{"formula": "β-Ga1.25Al0.75O3/β-AlGaO3 heterojunction on a (−201) β-Al1.25Ga0.75O3 substrate", "xc": "an ML model of a dielectric-dependent hybrid + spin-orbit coupling", "remark": "this method failed a lab check", "E_v(β-Al0.75Ga1.25O3) - E_v(β-AlGaO3) [eV]": 0.1}